# Learned estimates of DFT results for materials that may not exist

ML-DFT (r2SCAN) run on Al4 Au4 Sr1 (I4/m) finished: plasma frequency = 3.14 eV
ML-DFT (r2SCAN) run on Ag1 Cu4 V1 (Pmmm) finished: shear modulus = 52 GPa
ML-hybrid DFT (HSE06) run on Co3 Ge4 Mn12 S21 Sn2 (P1) finished: estimated band gap = 1.22 eV
ML-r2SCAN+rVV10 with HSE06 band edges run on trigonal TiS₂ (0001)/rhombohedral KNdS₂ (101̄4) (remark: 4f levels left out) finished: valence offset (film less substrate) = 0.10 eV
ML-DFT (r2SCAN) run on Ba3 F2 O5 Sc2 (I4/mmm) finished: bulk modulus = 97 GPa
ML-r2SCAN with HSE06 band edges run on LaGaO3 (Pnma), Si on Ga's site, in the growth that favours it most (remark: further charges may be stable) finished: formation energy with Fermi level in mid gap = 0.47 eV
ML-r2SCAN+U+rVV10 run on Ag2 Br12 Cs1 Fe3 Na1 (P1) finished: mean electron mass = 25.2 m_e
ML-DFT (r2SCAN) run on AgCa2TlS4 (Cm) finished: mean lattice thermal conductivity with one isotope of each element at 300 K by the Boltzmann equation in r2SCAN = 0.98 W/(m K)
ML-r2SCAN+rVV10 with HSE06 band edges run on Pt₃Sn (111) bonded to HfO₂ (001) (baddeleyite structure) finished: electron barrier = 2.17 eV
ML-DFT-PBEsol run on Ba3 N39 Na6 Zr26 (R3) finished: bulk modulus = 144 GPa
an ML model of a dielectric-dependent hybrid+SOC run on SrHfO3/AgTaO3 on LaAl0.75Y0.25O3(001) (remark: this method failed a lab check) finished: hole barrier from the first layer into the second = -1.05 eV
ML-r2SCAN+rVV10 run on Cs1 Mo2 O8 Tb1 (Pccm), (010) face finished: surface energy = 0.32 J/m2
ML-r2SCAN+rVV10 with HSE06 band edges run on I4/mmm XeF2(101) on I4/m Ga2Te5(101) finished: valence offset (film less substrate) = -2.27 eV
ML-DFT-PBEsol run on Al2 Ni1 Re1 (Fm3̄m), (311) face finished: work function = 4.47 eV
ML-r2SCAN+rVV10 run on amorphous Ge₁₆As₂₂Sb₄₁Se₂₁ (at.%) (remark: a learned potential made the glass) finished: formation energy = 0.02 eV/atom
ML-r2SCAN+rVV10 run on B1 Na1 O3 Sr1 (C2/c), (102̄) face finished: ionization energy = 4.29 eV